Estimates for ideal, clean interfaces

crystal; theory; remark; result
P6/mmm YB2(10-11) on I4/mmm K2UO4(001); ML-predicted r2SCAN+rVV10; this method failed a lab check: work of separation; work of interfacial separation 0.7 J m⁻²
Fm-3m ZrN(100) on F-43m CdTe(110); ML-predicted r2SCAN+rVV10; this method failed a lab check: work of separation; work of interfacial separation 0.9 J m⁻²
ScPt(111) (Pm-3m)/InP(110) (F-43m) interface; ML-predicted r2SCAN+rVV10; this method failed a lab check: work of separation; work of interfacial separation 1.9 J m⁻²
Pm-3m ThTe(100) on Pnma BiCuS2(001); ML-predicted r2SCAN+rVV10; this method failed a lab check: work of separation; work of interfacial separation 3.4 J m⁻²
I-4 Zr3Te(110) on I4/m Ba2CaWO6(112); ML-predicted r2SCAN+rVV10; this method failed a lab check: work of separation; work of interfacial separation 2.5 J m⁻²
LaTe(100) (Fm-3m)/CuGaO2(01-12) (R-3m) interface; ML-predicted r2SCAN+rVV10; this method failed a lab check: work of separation; work of interfacial separation 1 J m⁻²
NiB(010) (Cmcm)/GaAs(100) (F-43m) interface; ML-predicted r2SCAN+rVV10; this method failed a lab check: work of separation; work of interfacial separation 1.5 J m⁻²
Fm-3m Au(111) on P63/mmc Li3As(0001); ML-predicted r2SCAN+rVV10; this method failed a lab check: work of separation; work of interfacial separation 1.2 J m⁻²
Ti2AlN(0001) (P63/mmc)/Zr2Ni(211) (I4/mcm) interface; ML-predicted r2SCAN+rVV10; -; work of interfacial separation 4.1 J m⁻²
LiPd(10-10) (P-6m2)/WSe2(0001) (P63/mmc) interface; ML-predicted r2SCAN+rVV10; this method failed a lab check: work of separation; work of interfacial separation 1.2 J m⁻²
La(100) (Fm-3m)/AlGaN2(110) (Pmc21) [wurtzite (10-10)] interface; ML-predicted r2SCAN+rVV10; this method failed a lab check: work of separation; work of interfacial separation 2.4 J m⁻²
Nb3Pt(100) (Pm-3n)/CoSi2(110) (Fm-3m) interface; ML-predicted r2SCAN+rVV10; -; work of interfacial separation 4.2 J m⁻²
LaZn5(10-10) (P6/mmm)/Sr3Ti2O7(001) (I4/mmm) interface; ML-predicted r2SCAN+rVV10; this method failed a lab check: work of separation; work of interfacial separation 1 J m⁻²
Cs(111) (Im-3m)/W(111) (Im-3m) interface; ML-predicted r2SCAN+rVV10; -; work of interfacial separation 1 J m⁻²
Pm-3m PrHg(110) on I4/mmm TiGa3(112); ML-predicted r2SCAN+rVV10; -; work of interfacial separation 2.1 J m⁻²
Sn(100) (I41/amd)/SrS2(112) (I4/mcm) interface; ML-predicted r2SCAN+rVV10; this method failed a lab check: work of separation; work of interfacial separation 0.6 J m⁻²
Sn(110) (I41/amd)/CuAl2(101) (I4/mcm) interface; ML-predicted r2SCAN+rVV10; -; work of interfacial separation 1.6 J m⁻²
ZrB2(0001) (P6/mmm)/Nb2O5(100) (C2/c) interface; ML-predicted r2SCAN+rVV10; this method failed a lab check: work of separation; work of interfacial separation 3.8 J m⁻²
NbB2(10-11) (P6/mmm)/HoTl(110) (Pm-3m) interface; ML-predicted r2SCAN+rVV10; -; work of interfacial separation 2.5 J m⁻²
CuGaSe2(110) (I-42d)/ZrMo2O8(001) (C2/c) interface; ML-predicted r2SCAN+rVV10; -; work of interfacial separation 0.6 J m⁻²
I4/mmm Hf3Te2(001) on P63mc CdSe(11-20); ML-predicted r2SCAN+rVV10; this method failed a lab check: work of separation; work of interfacial separation 0.3 J m⁻²
SrMg2N2(0001) (P-3m1)/CdSe(10-10) (P63mc) interface; ML-predicted r2SCAN+rVV10; -; work of interfacial separation 0.7 J m⁻²
MgTe2O5(001) (Pbcn)/BaF2(111) (Fm-3m) interface; ML-predicted r2SCAN+rVV10; -; work of interfacial separation 0.2 J m⁻²
P4/nmm Ta2Se(001) on I4/mcm Hf2Si(001); ML-predicted r2SCAN+rVV10; -; work of interfacial separation 2 J m⁻²
Fm-3m NiSi2(111) on Cc Ga2Se3(010); ML-predicted r2SCAN+rVV10; this method failed a lab check: work of separation; work of interfacial separation 0.8 J m⁻²
Pbcn AlTaO4(010) on R-3c Ga2O3(0001); ML-predicted r2SCAN+rVV10; -; work of interfacial separation 1.7 J m⁻²
InP(110) (F-43m)/Ag2SO4(111) (Fddd) interface; ML-predicted r2SCAN+rVV10; -; work of interfacial separation 1 J m⁻²
ZrAl3(001) (I4/mmm)/W(100) (Pm-3n) interface; ML-predicted r2SCAN+rVV10; -; work of interfacial separation 4.4 J m⁻²
CdSnAs2(101) (I-42d)/RbIO3(11-20) (R3m) interface; ML-predicted r2SCAN+rVV10; -; work of interfacial separation 0.4 J m⁻²
ZrW2(110) (Fd-3m)/Ba3SnO(100) (Pm-3m) interface; ML-predicted r2SCAN+rVV10; -; work of interfacial separation 2.2 J m⁻²
P63/mmc AuSn(0001) on Fm-3m Rh(111); ML-predicted r2SCAN+rVV10; -; work of interfacial separation 2.9 J m⁻²
film of CuZn(110) on Al-terminated AlB2(0001); ML-predicted r2SCAN+rVV10; this method has passed no lab check, and failed one on pairs that react; work of separation (WoS) 2.6 J m⁻²